Estimates, from a fitted model

For each compound: ML-estimated zero-frequency dielectric constant; ML-estimated characteristic Debye temperature [kelvin]; ML-estimated formation enthalpy [eV/at.]
BaI0.97P0.03F | 9, 185, -3.19
Na2AgP | 15, 259, -0.38
C0.25B0.75 [Fd-3m, No. 227] | 8, 1452, -0.12
LiTaCaO4 | 18, 440, -3.11
BaAsClO3 [Pnma, No. 62] | 9, 282, -2.32
VH3S | 8, 410, -0.39
Sr2ZnSeO6 | 15, 420, -2.20
Sr2MgSi6N6O6 | 9, 607, -2.30